According to ML-DFT-r2SCAN, Zr2N in P-31m has an average phonon wavenumber of 280 cm-1.
At the ML-DFT-r2SCAN level, BaSc2CuO5 in P4/mbm (at 300 K) shows a median heat-carrier lifetime of 7 ps.
According to ML-DFT-r2SCAN, La₂Hf₂Se₂S₂O₃ in #174 has an optical anisotropy Δn of 0.13.
According to ML-DFT-r2SCAN, Sc₂ZrGe₉ in #166 has an abs. cross section per particle volume (small sphere in water, 400–700 nm) of 10 μm²/μm³.
According to ML-r2SCAN+rVV10, KCa2I5 in I4/mcm has a Debye temperature θ_D of 152 K.
At the ML-DFT-r2SCAN level, Na₂CsMnAs₂ in #72 shows a spin polarization of the density of states at the Fermi level of 100 %.
According to ML-r2SCAN+U, a neutral vacancy on the O sublattice (V(O)) in Mg₂Ni₂Nb₂O₉ in #165 has a change in net spin moment caused by a single vacancy of 0.00 μB.
According to ML-DFT-HSE06, Al₂Ga₄S₉ in #19 has an optical anisotropy Δn of 0.03.
At the ML-r2SCAN + SOC level, O₂₃H₁₄N₂ in #4 shows a valence-band spin-splitting energy of 0.0 meV.
At the ML-DFT-r2SCAN level, Zr2Pd2Sn in P4/mbm shows a largest intraband plasma frequency of 5.5 eV.
At the ML-DFT-r2SCAN level, Ti₂MnH in #11 shows an atomisation energy per atom of 4.0 eV/atom.
At the ML-DFT-r2SCAN level, Ta₂V₂Cu₉Ag₃S₁₆ in #164 shows a phonon cutoff frequency of 466 cm-1.
According to ML-r2SCAN+rVV10, a-Si₀.₆₆C₀.₂₆N₀.₀₈ (density 2.448 g/cm³) (remark: a learned potential made the glass) has an average bond length of 2.06 Å.
According to ML-DFT-r2SCAN, NbO(AsO₄) in #19 has a volume per atom of 15 Å3/atom.
At the ML-DFT-r2SCAN level, BaRhGe₂ in #63 shows an imaginary part of the interband dielectric function at 5 eV of 7.1.
According to ML-r2SCAN with HSE06 band edges, N substituting for P (N(P)) in CdP₂ in #98 (growth conditions most conducive to defect formation) (remark: further charges may be stable) has a formation energy (charge -1, Fermi level at VBM) of 4.0 eV.